Estimated by a model fitted to DFT

[estimated HSE06] polar orthorhombic HfO2, interstitial Li next to an O interstitial: complex binding energy for total charge +2 = -0.02 eV
[ML-HSE06] wurtzite GaN, nearest-neighbor pair of a N vacancy and a F_N substitution: pair binding energy at total charge +3 = -0.69 eV
[ML-estimated HSE06] ZB InP, Al on In's site next to P on In's site: binding energy in the neutral charge state = 0.11 eV
[surrogate HSE06] Hf0.5Zr0.5O2 in hafnia's polar orthorhombic form, with Hf and Zr in alternate (001) planes, Fe on Zr's site next to Zn on Zr's site (remark: shallow levels aren't counted): transition level above valence band (-4/-5) = 5.48 eV
[ML-predicted HSE06] anatase TiO2 in I41/amd, Al_Ti-Y_Ti pair (remark: shallow levels aren't counted): transition level for +1/0 relative to the VBM = 0.73 eV
[estimated r2SCAN] GeO2 in P42/mnm, migration of interstitial Cr, rutile, charge +1: migration barrier = 0.9 eV
[surrogate HSE06] diamond cubic Si in Fd-3m, extra, interstitial Cu atom next to an extra, interstitial H atom: complex binding energy, Cu_i(+1) + H_i(-1) → Cu_i–H_i(0) = 1.29 eV
[ML-estimated r2SCAN] WS2 in P63/mmc, interstitial calcium diffusion, bulk 2H, charge +2: long-range migration barrier = 1.47 eV
[ML-predicted HSE06] monoclinic ZrO2, nearest-neighbor pair of interstitial O and an Al atom occupying a Zr site (remark: shallow levels aren't counted): depth of the +2/+1 level below the CBM = 4.63 eV
[ML-estimated HSE06] wurtzite AlN in P63mc, one Mn atom in place of a host Al atom in the first coordination shell of Fe at a site normally held by Al: association energy for Fe_Al(0) + Mn_Al(+2) → Fe_Al–Mn_Al(+2) = -0.01 eV
[surrogate r2SCAN] Al2O3, mobile interstitial Cr carrying total charge +1, θ-phase: migration barrier = 0.42 eV
[estimated HSE06] cubic Y2O3 in Ia-3, Cl_O-Cl_i pair (remark: shallow levels aren't counted): transition level above valence band (+1/0) = 2.24 eV
[ML-estimated HSE06] bixbyite In2O3, Zn occupying one In site with Cl substituting for O as its nearest neighbour (remark: shallow levels aren't counted): +1/0 ionization level above the VBM = 0.39 eV
[estimated r2SCAN] wurtzite BeO, Pd in interstitial configuration carrying total charge 0: migration barrier = 0.67 eV
[ML-estimated HSE06] zinc-blende SiGe in F-43m, Bi_Ge-H_i pair, an ordered alloy: binding energy (positive if they attract) (Bi_Ge(+1) + H_i(-1) → Bi_Ge–H_i(0)) = 0.71 eV
[estimated HSE06] orthorhombic Si2N2O, H atom at an interstitial site beside an Y atom occupying a Si site: equilibrium binding energy at mid-gap = 1.81 eV